Estimates, from a fitted model

For each compound: ML-estimated volume per atom [Å³]; ML-estimated Debye θ [kelvin]; ML-estimated Young's modulus E [GPa]; ML-estimated indentation hardness [GPa]; ML-estimated room-temperature thermal conductivity [W m⁻¹ K⁻¹]
Ni$_5$As$_2$O$_{19}$ [P2$_1$, #4] | 13.34 349 64 6.1 5.0
Rb1.98K0.02PtCl6 | 27.0 152 20 0.99 0.8
LiFe0.4Mn0.6PO4 | 10.92 534 110 5.2 2.5
SrBSbH$_3$F$_{11}$ | 12.74 238 25 1.62 0.9
Sc$_6$LiTe$_2$ | 22.8 318 90 3.41 4.2
CaFeSi$_2$O$_{5.7}$S$_{0.3}$ | 11.94 540 130 7.4 3.0
Ce$_5$Br$_9$N$_2$ | 28.1 193 47 1.84 1.2
K$_2$SnP$_2$ | 30.8 220 29 2.00 1.7
YNiAg$_3$SO$_7$ | 13.17 291 74 3.66 1.0
TbAsSe$_2$Br$_2$ | 28.5 167 33 1.15 0.78
CoW$_2$NCl$_{14}$ | 25.5 153 18 1.30 1.0
H$_4$Sr$_{0.97}$Ca$_{0.03}$C$_3$ClO$_2$ | 11.91 311 32 1.32 1.3
Y$_2$NbCoO$_6$ | 11.85 485 190 9.1 2.1
Rb$_3$Na$_3$Sc$_2$Ni$_3$F$_{18}$ | 13.95 392 76 2.50 1.9
Rb$_3$Nb$_2$AsS$_{11}$ | 26.1 204 27 1.28 0.9
Ba$_7$Al$_4$S$_{13}$ | 26.8 243 52 2.39 1.0
K$_2$NiBr$_4$ | 31.8 154 19 0.60 1.0
Tm$_2$Se$_2$O$_7$ | 13.69 331 100 4.05 2.6
CaPtS$_3$ | 20.7 256 64 2.90 4.0
Cs$_2$AgBi$_{0.56}$Sb$_{0.44}$Br$_6$ | 36.0 138 23 0.75 0.33
PdB2F8 | 12.57 274 30 3.53 2.9
SrMn1.71Cr0.29BiO6 | 12.49 380 130 6.5 1.5
Mn$_2$H$_{13}$C$_6$N$_7$F$_5$O | 10.73 312 24 1.67 2.1
CrAg$_3$BrO$_4$ | 16.35 188 32 1.58 0.9